{"formula": "interface between VZn₃ and ZnO(0001)", "xc": "ML-r²SCAN with HSE06 band edges", "remark": "this method failed a lab check", "φBn [eV]": -0.32}
{"formula": "interface between NbNi₃ and SiGe(001)", "xc": "ML-r²SCAN with HSE06 band edges", "remark": "this method failed a lab check", "φBn [eV]": 0.65}
{"formula": "interface between TiPt₃ and GaAs(110)", "xc": "ML-r²SCAN with HSE06 band edges", "remark": "this method failed a lab check", "φBn [eV]": 0.59}
{"formula": "CoSn2 on 6H-SiC(000-1)", "xc": "ML-r²SCAN with HSE06 band edges", "remark": "this method failed a lab check", "φBn [eV]": 1.39}
{"formula": "interface between HfGe and Ga₂AsP(001)", "xc": "ML-r²SCAN with HSE06 band edges", "remark": "this method failed a lab check", "φBn [eV]": 0.97}
{"formula": "interface between ErAu₂ and GaN(0001̄)", "xc": "ML-r²SCAN with HSE06 band edges", "remark": "this method failed a lab check; 4f levels left out", "φBn [eV]": 0.89}
{"formula": "interface between PdTe and ZnO(0001̄)", "xc": "ML-r²SCAN with HSE06 band edges", "remark": "this method failed a lab check", "φBn [eV]": 1.46}
{"formula": "interface between Ca and GaN(0001)", "xc": "ML-r²SCAN with HSE06 band edges", "remark": "this method failed a lab check", "φBn [eV]": 0.73}
{"formula": "interface between RhO₂ and diamond(111)", "xc": "ML-r²SCAN with HSE06 band edges", "remark": "this method failed a lab check", "φBn [eV]": 3.97}
{"formula": "interface between PtTe and c-BN(001)", "xc": "ML-r²SCAN with HSE06 band edges", "remark": "this method failed a lab check", "φBn [eV]": 3.42}
{"formula": "interface between Ta₅B₆ and O-terminated diamond(111)", "xc": "ML-r²SCAN with HSE06 band edges", "remark": "this method failed a lab check", "φBn [eV]": 3.57}
{"formula": "interface between Sc₅Si₃ and Si(110), with Sn segregation", "xc": "ML-r²SCAN with HSE06 band edges", "remark": "this method failed a lab check", "φBn [eV]": 0.24}